ML-r²SCAN predicts that a (101̄2) slab of Rh₂SmZn₃ (P6/mmm) has a surface energy of 1.43 J/m².
ML-r²SCAN gives BeInSbSe (I2₁2₁2₁) an electronic permittivity by r2SCAN of 9.8.
ML-r2SCAN+rVV10 predicts that F-43m VFeSb(110) on Fm-3m Cs2PbCl6(100) (remark: this method failed a lab check) has a work of separation of 0.86 J/m².
ML-PBEsol + spin-orbit coupling predicts that AgHfPdZn (F4̄3m) has a resistivity at 300 K of 41.9 μΩ cm.
ML-HSE06 + spin-orbit coupling predicts that the InAs–In₀.₆₂₅Al₀.₃₇₅As₀.₈₇₅P₀.₁₂₅ heterointerface, strained to GaAs (110) (remark: this method failed a lab check) has a hole barrier from the first layer into the second of 0.40 eV.
ML-r2SCAN+rVV10 predicts that Ni(001)/B-terminated aluminium diboride-type ScB₂(112̄1) (remark: this method failed a lab check) has a work of separation of 4.89 J/m².
an ML model of a learned potential gives amorphous Si61Ti36Sr3 oxynitride with 10% N a density of 2.88 g/cm³.
ML-r2SCAN+rVV10 gives CsLiPo₂Zn (I4̄m2) a mean electron effective mass of 0.134 electron masses.
ML-r2SCAN with HSE06 band edges predicts that a Sb-on-Ba substitution in Ba₄Ga₂O₇ (P2₁/c) (remark: further charges may be stable) has a transition level above valence band (0/-1) of 3.22 eV.
ML-r²SCAN predicts that the (100) surface of LaAg2In (Fm-3m) has a work function of 3.79 eV.
ML-r2SCAN+rVV10 gives Ta-Nb-W-Si-O glass (cation ratio Ta:Nb:W:Si = 48:28:15:9) (remark: a learned potential made the glass) a Young's modulus of 66 GPa.
ML-r²SCAN gives the (100) surface of BeIn2SiSb4 (Pna21) an ionization potential of 4.74 eV.
ML-r²SCAN predicts that glassy cobalt-iron-niobium (72 at.% Co, 21 at.% Fe and 7 at.% Nb) (remark: a learned potential made the glass; the modulus is about 15% above a fully relaxed glass's) has a Young's modulus of 160 GPa.
ML-r²SCAN predicts that Ti-Sc-Si-O glass (cation ratio Ti:Sc:Si = 52:27:21) (remark: a learned potential made the glass) has an estimated gap with tail states of 3.05 eV.
ML-r²SCAN predicts that a (010) slab of AsAu₈Ga₁₅Ir₂K (Pmn2₁) has a work function of 2.66 eV.
ML-r2SCAN+rVV10 with HSE06 band edges gives monolayer TiS3 on Cd(10-10) (remark: this method failed a lab check) an electron barrier of 0.17 eV.
ML-HSE06 gives CaCd₂Mg₂Sb₄Sr (P3̄m1) an electronic permittivity of 10.7.
ML-r²SCAN gives Ca2GeO4 (P-3m1) an electronic permittivity of 3.07.
ML-r²SCAN predicts that an isolated Si impurity in Ag has a heat of solution from its element of 0.88 eV.
ML-HSE06, on the structure from r2SCANh predicts that O₂SrTl₂ (P6₃mc) has an electronic permittivity in HSE06 of 5.86.
ML-HSE06 + spin-orbit coupling gives In0.125Ga0.875Sb/InAs on CdSe(110) (remark: this method failed a lab check) an electron barrier from the first layer into the second of -0.89 eV.
ML-r2SCAN+rVV10 with HSE06 band edges predicts that 1L ZrNCl/TaC(100) (remark: this method failed a lab check) has an electron barrier of 0.03 eV.
ML-r2SCAN+rVV10 predicts that R-3m LiPb(10-11) on Pm-3m Sc3InN(100) (remark: this method failed a lab check) has a work of separation of 1.65 J/m².
ML-r2SCAN+rVV10 with HSE06 band edges gives 1L SnSe/TaS₂ (remark: this method failed a lab check) an electron barrier of 1.57 eV.
an ML model of a dielectric-dependent hybrid + spin-orbit coupling predicts that the SrTi₀.₂₅Hf₀.₇₅O₃–KNb₀.₅Ta₀.₅O₃ heterointerface, strained to Ba₀.₅Ca₀.₅ZrO₃ (001) (remark: this method failed a lab check) has a hole barrier from the first layer into the second of -0.39 eV.
ML-r²SCAN gives a (112̄6) slab of AgAs₆Ga₃Mo₂S₂ (R3m) an adsorption energy of OH by r2SCAN of -0.52 eV.
ML-HSE06 predicts that Pr2TeSI2 (C2/m) has an electronic permittivity of 5.39.
ML-r²SCAN predicts that Ga₃Ge₂O₁₄Sr₃Ta (P321) (at 300 K) has an isotopically pure lattice thermal conductivity of 1.78 W/(m K).
ML-r2SCAN with hybrid band edges predicts that InAs with an a-B₂Si₂O₇ overlayer (remark: a learned potential made the glass; this method failed a lab check) has an electron barrier of 5.11 eV.
ML-r2SCAN with HSE06 band edges gives a vanadium-on-Ga antisite in GaO₄V (I4₁/amd) (remark: further charges may be stable) a transition level above valence band (0/-1) of 3.82 eV.
ML-r2SCAN+rVV10 with HSE06 band edges predicts that NiAl(110)/matlockite-type LaOCl(001) has an electron barrier of 2.30 eV.
ML-r2SCAN+rVV10 with HSE06 band edges gives a VN(100) contact to InAs(100) (remark: this method failed a lab check) an electron barrier of -0.32 eV.